compound & symmetry & theory & result \\
\hline
Mg$_2$InAlTe$_4$ & I$\bar{4}$, No. 82 & ML-r2SCAN+rVV10, quasi-harmonic to first order & r2SCAN-calculated average linear thermal expansivity at room temperature 6.9 ×10⁻⁶ K⁻¹ \\
CoPN$_2$ & Pna2$_1$, No. 33 & ML-r2SCAN, quasi-harmonic to first order & r2SCAN-calculated average linear thermal expansivity at room temperature 4.1 ×10⁻⁶ K⁻¹ \\
BaNd$_2$CoS$_5$ & Fmm2, No. 42 & ML-r2SCAN+rVV10, quasi-harmonic to first order & r2SCAN-calculated average linear thermal expansivity at room temperature 12.5 ×10⁻⁶ K⁻¹ \\
Si$_3$C & P6$_3$22, No. 182 & ML-r2SCAN & direction-averaged coefficient of linear thermal expansion (CLTE) at room temperature 4.3 ×10⁻⁶ K⁻¹ \\
Mn$_4$VNi$_5$Se$_9$S$_3$ & P$\bar{3}$m1, No. 164 & ML-r2SCAN, quasi-harmonic to first order & r2SCAN-calculated average linear thermal expansivity at room temperature 13.4 ×10⁻⁶ K⁻¹ \\
BaIn$_2$Ni$_2$Au$_{16}$ & P4mm, No. 99 & ML-r2SCAN, quasi-harmonic to first order & r2SCAN-calculated average linear thermal expansivity at room temperature 17.6 ×10⁻⁶ K⁻¹ \\
CeMnFeB$_6$ & Imm2, No. 44 & ML-r2SCAN, quasi-harmonic to first order & r2SCAN-calculated average linear thermal expansivity at room temperature 6.7 ×10⁻⁶ K⁻¹ \\
Ca$_4$La$_7$Ga$_{18}$Co$_4$ & I4$_1$/amd, No. 141 & ML-r2SCAN, quasi-harmonic to first order & r2SCAN-calculated average linear thermal expansivity at room temperature 14.4 ×10⁻⁶ K⁻¹ \\
Ta$_5$B$_3$ & I4/mcm, No. 140 & ML-r2SCAN, quasi-harmonic to first order & r2SCAN-calculated average linear thermal expansivity at room temperature 5.2 ×10⁻⁶ K⁻¹ \\
Ti7Co & Im-3m & ML-r2SCAN, quasi-harmonic to first order & r2SCAN-calculated average linear thermal expansivity at room temperature 8.7 ×10⁻⁶ K⁻¹ \\
SeSn$_2$ & Pa$\bar{3}$, No. 205 & ML-r2SCAN & direction-averaged coefficient of linear thermal expansion (CLTE) at room temperature 14.1 ×10⁻⁶ K⁻¹ \\
TlZn2P6 & Pnma & ML-r2SCAN & direction-averaged coefficient of linear thermal expansion (CLTE) at room temperature 11.0 ×10⁻⁶ K⁻¹ \\
Fe$_{18}$O$_{21}$N$_4$ & R32, No. 155 & ML-r2SCAN, quasi-harmonic to first order & r2SCAN-calculated average linear thermal expansivity at room temperature 6.3 ×10⁻⁶ K⁻¹ \\
MgNiSn & Pnma, No. 62 & ML-r2SCAN & direction-averaged coefficient of linear thermal expansion (CLTE) at room temperature 15.5 ×10⁻⁶ K⁻¹ \\
LiHf$_2$N$_3$ & Cmcm, No. 63 & ML-r2SCAN, quasi-harmonic to first order & r2SCAN-calculated average linear thermal expansivity at room temperature 6.9 ×10⁻⁶ K⁻¹ \\
Si2ON2 & Pbcn & ML-r2SCAN, quasi-harmonic to first order & r2SCAN-calculated average linear thermal expansivity at room temperature 1.5 ×10⁻⁶ K⁻¹ \\
CrNi3Si2 & P-62m & ML-r2SCAN, quasi-harmonic to first order & r2SCAN-calculated average linear thermal expansivity at room temperature 11.0 ×10⁻⁶ K⁻¹ \\
NbFeSi2 & P21 & ML-r2SCAN, quasi-harmonic to first order & r2SCAN-calculated average linear thermal expansivity at room temperature 8.2 ×10⁻⁶ K⁻¹ \\
CoB & Pnma, No. 62 & ML-r2SCAN & direction-averaged coefficient of linear thermal expansion (CLTE) at room temperature 7.5 ×10⁻⁶ K⁻¹ \\
monoclinic KH$_2$PO$_4$ & P2$_1$, No. 4 & ML-r2SCAN, quasi-harmonic to first order & r2SCAN-calculated average linear thermal expansivity at room temperature 23.2 ×10⁻⁶ K⁻¹ \\
MgAu$_3$Mo$_5$ & Imm2, No. 44 & ML-r2SCAN, quasi-harmonic to first order & r2SCAN-calculated average linear thermal expansivity at room temperature 9.2 ×10⁻⁶ K⁻¹ \\
Cs$_3$In$_2$Ag$_3$O$_6$ & Ibam, No. 72 & ML-r2SCAN, quasi-harmonic to first order & r2SCAN-calculated average linear thermal expansivity at room temperature 13.1 ×10⁻⁶ K⁻¹ \\
Pd3PtSi8 & Cmmm & ML-r2SCAN & direction-averaged coefficient of linear thermal expansion (CLTE) at room temperature 8.7 ×10⁻⁶ K⁻¹ \\
ScAgO2 & R-3m & ML-r2SCAN, quasi-harmonic to first order & r2SCAN-calculated average linear thermal expansivity at room temperature 5.3 ×10⁻⁶ K⁻¹ \\
InNbS$_2$ & P$\bar{6}$m2, No. 187 & ML-r2SCAN, quasi-harmonic to first order & r2SCAN-calculated average linear thermal expansivity at room temperature 16.2 ×10⁻⁶ K⁻¹ \\
Ta$_4$Rh$_2$C & Fd$\bar{3}$m, No. 227 & ML-r2SCAN, quasi-harmonic to first order & r2SCAN-calculated average linear thermal expansivity at room temperature 6.3 ×10⁻⁶ K⁻¹ \\
NbAl2In2HgAs6 & P21 & ML-r2SCAN+rVV10 & direction-averaged coefficient of linear thermal expansion (CLTE) at room temperature 5.9 ×10⁻⁶ K⁻¹ \\
Re$_3$Ni & Pmmn, No. 59 & ML-r2SCAN & direction-averaged coefficient of linear thermal expansion (CLTE) at room temperature 5.9 ×10⁻⁶ K⁻¹ \\
Ba2CaWO6 & I4/m & ML-r2SCAN+rVV10, quasi-harmonic to first order & r2SCAN-calculated average linear thermal expansivity at room temperature 9.2 ×10⁻⁶ K⁻¹ \\
YZr2N3 & P4/nmm & ML-r2SCAN, quasi-harmonic to first order & r2SCAN-calculated average linear thermal expansivity at room temperature 7.3 ×10⁻⁶ K⁻¹ \\
LaPd$_4$CuGa$_2$ & R$\bar{3}$m, No. 166 & ML-r2SCAN & direction-averaged coefficient of linear thermal expansion (CLTE) at room temperature 14.8 ×10⁻⁶ K⁻¹ \\
Mg$_3$Co$_6$B$_4$TeO$_{18}$ & Cm, No. 8 & ML-r2SCAN+U & direction-averaged coefficient of linear thermal expansion (CLTE) at room temperature 5.9 ×10⁻⁶ K⁻¹ \\